Estimated by a model fitted to DFT

Compound	Symmetry	Case	Method	Remark	Result
α-quartz germanium(IV) oxide	P3121, No. 152	yttrium at the germanium position neighboring silicon at the germanium position	estimated HSE06	-	binding energy of the complex (energy released on pairing) for Fermi level in the middle of the gap 0.2 eV
cubic cadmium(II) telluride	-	tantalum at the cadmium position neighboring bromine at the tellurium position	ML-estimated HSE06	-	binding energy of the complex (energy released on pairing) for (Br_{Te}–Ta_{Cd})^{+} from Br_{Te}^{+} + Ta_{Cd}^{+} + e⁻ -0.14 eV
monoclinic zirconium(IV) oxide	-	copper interstitial neighboring fluorine at the oxygen position	estimated HSE06	-	binding energy of the complex (energy released on pairing) for neutral defects 1.1 eV
ZrSiO4 (zirconium(IV) silicate)	I41/amd, No. 141	antisite zirconium on the oxygen sublattice neighboring scandium at the silicon position	estimated HSE06	-	binding energy of the complex (energy released on pairing) for Fermi level at the valence band maximum 2.69 eV
TiO2	P42/mnm	Ni migration by the vacancy mechanism, rutile, on Ti's site, paired with a vacancy of Ti, charge +2	estimated HSE06	-	migration barrier 1.94 eV
zinc-blende gallium monoarsenide	F-43m, No. 216	potassium interstitial neighboring beryllium at the gallium position	ML-estimated HSE06	-	binding energy of the complex (energy released on pairing) for neutral defects 1.72 eV
alpha-Al2O3	R-3c	Lu on Al's site next to interstitial Fe	estimated HSE06	-	binding energy of the complex (energy released on pairing) for Fermi level in the middle of the gap 0.24 eV
C	Fd-3m	O on C's site next to interstitial Cl	ML-estimated HSE06	-	binding energy of the complex (energy released on pairing) for neutral defects 4.46 eV
cubic diindium trioxide	-	nickel at the indium position neighboring molybdenum at the indium position	ML-HSE06	-	binding energy of the complex (energy released on pairing) for (Mo_{In}–Ni_{In})^{+} from Mo_{In}^{2+} + Ni_{In}^{-} 0.9 eV
β-Ga2O3	C2/m	S on O's site next to Y on Ga's site	surrogate HSE06	shallow levels aren't counted	transition level ε(4+/2+) measured from the VBM 1.23 eV
wurtzite AlN	P63mc	Mg on Al's site next to Nb on Al's site	ML-predicted HSE06	-	binding energy of the complex (energy released on pairing) for Fermi level at the valence band maximum 0.45 eV
2H-moly disulfide	-	gallium at the sulfur position neighboring gallium at the sulfur position	ML-predicted HSE06	shallow levels aren't counted	transition level ε(−/2−) measured from the VBM 1.39 eV
h-boron nitride	P63/mmc, No. 194	zirconium at the boron position neighboring carbon at the boron position	ML-estimated HSE06	-	binding energy of the complex (energy released on pairing) for neutral defects 1.22 eV
rutile tin(IV) oxide	P42/mnm, No. 136	diffusion of the W_{Sn}-V_{Sn} complex, charge state -4	ML-estimated r2SCAN	-	migration barrier 3.56 eV
beta-carborundum	-	oxygen interstitial neighboring sulfur at the silicon position	estimated HSE06	shallow levels aren't counted	transition level ε(+/0) measured from the VBM 1.76 eV
cuprite (red copper oxide)	-	fluorine interstitial neighboring carbon at the copper position	estimated HSE06	shallow levels aren't counted	transition level ε(+/0) measured from the VBM 0.05 eV
BeO	P63mc	Nb migration by the vacancy mechanism, wurtzite, on Be's site, paired with a vacancy of Be, charge -1	surrogate r2SCAN	-	migration barrier 2.62 eV
diamond-cubic germanium	Fd-3m, No. 227	tantalum interstitial migration, charge state 0	ML-HSE06	-	migration barrier 1.81 eV
alpha-quartz SiO2	P3221	Be on Si's site next to Fe on Si's site	estimated HSE06	-	binding energy of the complex (energy released on pairing) for Fermi level at the valence band maximum 0.87 eV
zincite (zinc monoxide)	-	copper interstitial neighboring fluorine at the oxygen position	ML-HSE06	-	binding energy of the complex (energy released on pairing) for (F_{O}–Cu_{i})^{3+} from F_{O}^{+} + Cu_{i}^{2+} -1.08 eV
zinc-blende ZnS	F-43m, No. 216	diffusion of the N_{S}-V_{S} complex, charge state +1	ML-r2SCAN	-	migration barrier 1.96 eV
garnet Y3Al5O12	Ia-3d, No. 230	carbon interstitial migration, charge state -2	ML-predicted HSE06	-	migration barrier 1.44 eV
HfZrO4	Pc	Cd on Zr's site next to Sc on Hf's site, an ordered alloy	ML-estimated HSE06	-	binding energy of the complex (energy released on pairing) for Fermi level at the conduction band minimum -0.24 eV
monoclinic hafnium(IV) oxide	P21/c, No. 14	nitrogen interstitial neighboring lutetium at the hafnium position	surrogate HSE06	-	binding energy of the complex (energy released on pairing) for (Lu_{Hf}–N_{i})^{2-} from Lu_{Hf}^{-} + N_{i}^{-} -0.07 eV